Surrogate-model predictions for known or invented materials (not calculations):

Within ML-DFT-r2SCAN, the Ta3Ni/a-Al2O3 interface, with 2 interfacial O atoms per nm² (remark: a learned potential made the glass) is found to have a W_sep (unrelaxed) of 2.71 J m-2.
largely disordered AgOs on amorphous HfO2 with 4.5 O/nm² between them was studied in ML-DFT-r2SCAN (remark: a learned potential made the glass), where its W_sep (unrelaxed) equals 2.37 J m-2.
Within ML-DFT-r2SCAN, the Zr3Be/a-Al2O3 interface (remark: a learned potential made the glass) is found to have a W_sep (unrelaxed) of 3.59 J m-2.
Within ML-DFT-r2SCAN, the crystalline HfN/a-HfO2 interface (remark: a learned potential made the glass) is found to have a W_sep (unrelaxed) of 2.78 J m-2.
IrTl on amorphous SiO2 was studied in ML-DFT-r2SCAN (remark: a learned potential made the glass), where its W_sep (unrelaxed) equals 0.10 J m-2.
the largely disordered CuSr/a-HfO2 interface was studied in ML-DFT-r2SCAN (remark: a learned potential made the glass), where its W_sep (unrelaxed) equals 2.72 J m-2.
Within ML-DFT-r2SCAN, the crystalline TaTiC2/a-ZrO2 interface (remark: a learned potential made the glass) is found to have a W_sep (unrelaxed) of 1.85 J m-2.
Within ML-DFT-r2SCAN, the Ta3Cd/a-HfO2 interface (remark: a learned potential made the glass) is found to have a W_sep (unrelaxed) of 1.65 J m-2.
the crystalline Si3ZrC4/a-ZrO2 interface, with 4.5 interfacial O atoms per nm² was studied in ML-DFT-r2SCAN (remark: a learned potential made the glass), where its W_sep (unrelaxed) equals 3.71 J m-2.
the crystalline Zr3TiN4/a-HfSiO4 interface, with 4.5 interfacial O atoms per nm² was studied in ML-DFT-r2SCAN (remark: a learned potential made the glass), where its W_sep (unrelaxed) equals 3.32 J m-2.
the crystalline PdZnC2/a-Al2O3 interface was studied in ML-DFT-r2SCAN (remark: a learned potential made the glass), where its W_sep (unrelaxed) equals 1.37 J m-2.
the Hf3Ta/a-HfSiO4 interface was studied in ML-DFT-r2SCAN (remark: a learned potential made the glass), where its W_sep (unrelaxed) equals 3.07 J m-2.
Within ML-DFT-r2SCAN, ScTi on amorphous Al2O3 with 2 O/nm² between them (remark: a learned potential made the glass) is found to have a W_sep (unrelaxed) of 4.01 J m-2.
Within ML-DFT-r2SCAN, the Zn3Ni/a-Al2O3 interface, with 7 interfacial O atoms per nm² (remark: a learned potential made the glass) is found to have a W_sep (unrelaxed) of 2.90 J m-2.
Within ML-DFT-r2SCAN, the CdGa/a-HfO2 interface (remark: a learned potential made the glass) is found to have a W_sep (unrelaxed) of 0.67 J m-2.
Bi3Ca on amorphous Al2O3 was studied in ML-DFT-r2SCAN (remark: a learned potential made the glass), where its W_sep (unrelaxed) equals 1.18 J m-2.
Within ML-DFT-r2SCAN, the BaMn/a-HfO2 interface (remark: a learned potential made the glass) is found to have a W_sep (unrelaxed) of 2.31 J m-2.
Within ML-DFT-r2SCAN, the YIr/a-HfO2 interface (remark: a learned potential made the glass) is found to have a W_sep (unrelaxed) of 3.23 J m-2.
Within ML-DFT-r2SCAN, the crystalline Ca3SnN4/a-HfSiO4 interface (remark: a learned potential made the glass) is found to have a W_sep (unrelaxed) of 1.98 J m-2.
the crystalline VN/a-Al2O3 interface, with 4.5 interfacial O atoms per nm² was studied in ML-DFT-r2SCAN (remark: a learned potential made the glass), where its W_sep (unrelaxed) equals 2.89 J m-2.
Within ML-DFT-r2SCAN, the W3Ni/a-Al2O3 interface (remark: a learned potential made the glass) is found to have a W_sep (unrelaxed) of 2.23 J m-2.
largely disordered TaZr on amorphous SiO2 was studied in ML-DFT-r2SCAN (remark: a learned potential made the glass), where its W_sep (unrelaxed) equals 3.37 J m-2.
the crystalline ZrPd/a-ZrO2 interface, with 2 interfacial O atoms per nm² was studied in ML-DFT-r2SCAN (remark: a learned potential made the glass), where its W_sep (unrelaxed) equals 4.19 J m-2.
the CdRh/a-Al2O3 interface was studied in ML-DFT-r2SCAN (remark: a learned potential made the glass), where its W_sep (unrelaxed) equals 0.75 J m-2.